According to ML-r2SCAN+rVV10 with HSE06 band edges, single-layer PdSe2 supported on NiTe2 (remark: this method failed a lab check) has an electron injection barrier of 0.92 eV.
According to ML-r2SCAN+rVV10 with HSE06 band edges, single-layer arsenene supported on Nb (110) (remark: this method failed a lab check) has an electron injection barrier of 0.86 eV.
According to ML-r2SCAN+rVV10 with HSE06 band edges, single-layer GaS supported on Ti (0001) (remark: this method failed a lab check) has an electron injection barrier of 1.71 eV.
At the ML-r2SCAN+rVV10 with HSE06 band edges level, single-layer SnSe2 supported on Ti2CCl2 (remark: this method failed a lab check) shows an electron injection barrier of 0.20 eV.
At the ML-r2SCAN+rVV10 with HSE06 band edges level, single-layer MoSSe (S side down) supported on Ti (10-10) (remark: this method failed a lab check) shows an electron injection barrier of 1.07 eV.
At the ML-r2SCAN+rVV10 with HSE06 band edges level, monolayer GeS on Au(111) (remark: this method failed a lab check) shows an electron injection barrier of 1.27 eV.
At the ML-r2SCAN+rVV10 with HSE06 band edges level, monolayer GaS on Re(0001) (remark: this method failed a lab check) shows an electron injection barrier of 0.67 eV.
According to ML-r2SCAN+rVV10 with HSE06 band edges, single-layer BiOI supported on Ni (111) (remark: this method failed a lab check) has an electron injection barrier of -0.56 eV.
According to ML-r2SCAN+rVV10 with HSE06 band edges, single-layer PtSe2 supported on In (001) (remark: this method failed a lab check) has an electron injection barrier of 0.69 eV.
According to ML-r2SCAN+rVV10 with HSE06 band edges, single-layer ZrS2 supported on PdBi2 (remark: this method failed a lab check) has an electron injection barrier of 0.28 eV.
According to ML-r2SCAN+rVV10 with HSE06 band edges, single-layer antimonene supported on Cr (110) (remark: this method failed a lab check) has an electron injection barrier of 0.82 eV.
At the ML-r2SCAN+rVV10 with HSE06 band edges level, monolayer MoSSe (S side down) on Zr(10-10) (remark: this method failed a lab check) shows an electron injection barrier of 0.90 eV.
According to ML-r2SCAN+rVV10 with HSE06 band edges, single-layer antimonene supported on CoSi2 (111) (remark: this method failed a lab check) has an electron injection barrier of 1.02 eV.
According to ML-r2SCAN+rVV10 with HSE06 band edges, monolayer PbI2 on Pd(111) (remark: this method failed a lab check) has an electron injection barrier of 0.66 eV.
At the ML-r2SCAN+rVV10 with HSE06 band edges level, single-layer arsenene supported on Ag (111) (remark: this method failed a lab check) shows an electron injection barrier of 0.52 eV.
According to ML-r2SCAN+rVV10 with HSE06 band edges, single-layer ZrSe2 supported on Hf (0001) (remark: this method failed a lab check) has an electron injection barrier of 0.36 eV.